None of the values below was calculated or measured; each is a machine-learned estimate of what the named method would yield. Some random noise has been added.

Entry for the Li–Ta complex (Li_{i}–Ta_{i}) in diamond cubic elemental silicon (#227): ML-HSE06 hybrid DFT association energy for neutral defects (isolated defects minus complex) = 0.4 eV.
ML-HSE06 hybrid DFT puts the binding energy (positive if they attract) (between neutral defects) for an In atom occupying a Si lattice site adjacent to a Ru atom occupying a Ge lattice site (In_Si–Ru_Ge) in zinc-blende Si₀.₅Ge₀.₅ (an ordered alloy) at about 0.1 eV.
Based on ML-HSE06 hybrid DFT, the total binding energy (energy released on assembling the neutral cluster from isolated neutral defects) for the vacancy-centred Te3ZnV cluster in silicon-I is estimated at 10.6 eV.
Here the Eb (neutral pair from neutral constituents, energy cost of separating the pair) for Pt on Si's site next to interstitial Cr in zinc-blende SiGe (F-43m, an ordered alloy) is given by ML-HSE06 hybrid DFT as 2.0 eV.
Applied to H_Ge–Y_Ge in zinc-blende SiGe (atomically ordered alloy), ML-HSE06 hybrid DFT gives the binding energy (positive if they attract) (between neutral defects) as about 2.60 eV.
ML-HSE06 hybrid DFT puts the complex binding energy (positive if bound) for neutral pair from neutral constituents for Se on Ge's site next to interstitial Fe in zinc-blende SiGe (F-43m, an ordered alloy) at 0.93 eV.
The ML-HSE06 hybrid DFT binding energy of the complex for neutral pair from neutral constituents (positive = bound) for a pair made of a barium substitutional and chromium in an interstitial position (Ba_Ge–Cr_i) in α-Ge is about 2.2 eV.
Checked the ML-HSE06 hybrid DFT interstitial trapping energy (energy before capture minus energy after, neutral charge states throughout) for an interstitial N atom added to the dopant-decorated vacancy Bi2V in silicon-I and got 2.6 eV.
Question: For the dopant-decorated vacancy B3V in Si, what is the total complex binding energy (summed formation energies of the neutral constituents minus that of the neutral cluster) in ML-HSE06 hybrid DFT? Answer: 1.5 eV.
Estimated pair binding energy (neutral defects, positive = bound) for the (W_i–Ni_i) defect complex in silicon-I (ML-HSE06 hybrid DFT): 1.3 eV.
Note that the ML-HSE06 hybrid DFT pair binding energy for neutral defects (isolated defects minus complex) for In on Ge's site next to Ta on Ge's site in diamond-cubic Ge (Fd-3m) is 0.3 eV.
Checked the ML-HSE06 hybrid DFT stepwise interstitial binding energy for the defect in Si-I made by adding one Mn atom in an interstitial position to a monovacancy with four Al substituted in its first shell (remark: all defects neutral) and got 2.4 eV.
The binding energy for neutral defects (isolated defects minus complex) that ML-HSE06 hybrid DFT assigns to the yttrium-palladium pair (Y$_{Ge}$–Pd$_{i}$) in zinc-blende Si$_{0.5}$Ge$_{0.5}$ (#216, alloy with ordered site occupancy) is 2.23 eV.
In ML-HSE06 hybrid DFT, the association energy (energy cost of separating the pair) for neutral pair from neutral constituents associated with a defect pair of Cu at an interstitial site and Ru at an interstitial site in diamond-cubic germanium (Fd-3m, no. 227) is about 0.9 eV.
For an extra vanadium atom between lattice sites trapped by a complex of one vacancy and one Se on adjoining lattice sites in diamond-cubic germanium, the ML-HSE06 hybrid DFT trapping energy (energy released when the neutral cluster binds one more neutral interstitial) is 3.10 eV.
ML-HSE06 hybrid DFT puts the capture energy (drop in energy on adding one neutral interstitial to the neutral cluster) for interstitial Ni attached to the vacancy-dopant cluster CV in Si at 3.8 eV.
In this work, the capture energy (drop in energy on adding one neutral interstitial to the neutral cluster) for the vacancy-centred In3V cluster in diamond-cubic Ge (Fd-3m) after capturing the Mn interstitial at the ML-HSE06 hybrid DFT level is about 2.1 eV.
